ML-DFT (r2SCAN) predicts that W3Nb7B20 [Pmmm] has a bulk modulus of 306 GPa. ML-HSE06+SOC gives the InP$_{0.625}$As$_{0.375}$/In$_{0.75}$Al$_{0.25}$As$_{0.0625}$Sb$_{0.9375}$ heterojunction grown on InAs(001) (remark: this method failed a lab check) an electron barrier from the first layer into the second of 0.70 eV.